Within ML-r2SCAN, tetragonal Mg5La4Sr [No. 123] is found to have a reflectance (650 nm) of 60.0 %.

Ca2MgPt2Sn3 [Cm] was studied in ML-r2SCAN, where its reflectance (650 nm) equals 50.4 %.

Within ML-r2SCAN, La2Mg4RhCu [Amm2] is found to have a reflectance (650 nm) of 60.7 %.

Co2LaIn [Fm-3m] was studied in ML-r2SCAN, where its reflectance (650 nm) equals 54.7 %.